ML estimates for materials that may not exist (not first-principles results).

ML-r2SCAN+rVV10 run on C8H4BrNO3 in Pna2_1, No. 33 finished: dE_g/dP = -96 meV/GPa
ML-r2SCAN run on GaAuIr in P4mm, No. 99 finished: reflectivity at 450 nm = 50.2 %
ML-r2SCAN+U run on BaTi4P6S24 in R-3, No. 148 finished: T_D = 307 K
ML-r2SCAN run on Cu8Mg3La in R3m, No. 160 finished: T_D = 301 K